# Properties predicted by machine learning for known or invented materials (not calculations)

Task: estimate the ML-r²SCAN+rVV10 with HSE06 band edges result for Sc2O3(100) on top of SrS(100).
Answer: ΔEv (film relative to the substrate) -1.74 eV

Task: estimate the ML-r²SCAN+rVV10 with HSE06 band edges result for Pbam PbZrO3(100) on F-43m BP(100).
Answer: ΔEv (film relative to the substrate) -0.90 eV